# Estimates from a network trained on simulations for possibly hypothetical materials (not calculations)

* Ag alloyed with Hg (T = 450 K): ML-r2SCAN ΔG_seg (bulk → GB) -0.15 eV
* Ag alloyed with Br (T = 600 K): ML-r2SCAN ΔG_seg (bulk → GB) -0.53 eV
* Ag alloyed with H (T = 600 K): ML-r2SCAN ΔG_seg (bulk → GB) 0.00 eV
* Ta alloyed with I (T = 600 K): ML-r2SCAN ΔG_seg (bulk → GB) -1.24 eV